Estimates for ideal, clean interfaces

[ML-predicted r2SCAN+rVV10] tetragonal dizirconium silicide (211)/P-Ti3AlC(100) stack: interfacial work of separation = 3.29 J m⁻²